Estimated by a model fitted to DFT

monoclinic hafnium oxide [P2₁/c], native O interstitial neighboring an interstitial Cu atom (Oᵢ–Cuᵢ) / estimated HSE (remark: shallow levels aren't counted) / trap level Et − Ev (−1/−3) 5.25 eV
3C-silicon carbide, Mgᵢ diffusion, charge state +2 / ML-predicted r²SCAN / migration barrier 2.42 eV
alpha-alumina, interstitial Cu atom neighboring Ge substituting for Al (Cuᵢ–Ge_Al) / ML-predicted HSE / pairing energy (> 0 is attractive) for neutral pair from neutral constituents 3.66 eV